double perovskite Ca₂ScSbO₆, strontium incorporated on the calcium sublattice (Sr(Ca)), in the growth that favours it most by ML-r2SCAN with HSE06 band edges (remark: further charges may be stable) → formation energy with Fermi level at valence band top (charge +1) -0.40 eV
Cd1 Na2 P1 (space group R3m) by ML-r2SCAN+rVV10 → daylight through a 10 nm film 54.7 %
Li6Ga5Rh5O19 (space group Ia-3d) by ML-DFT (r2SCAN) → hole polaron binding 153 meV
Pd1 Pt3 Zr4 (space group P4/mmm) by ML-DFT (r2SCAN) → formation energy with spin-orbit coupling -0.94 eV/atom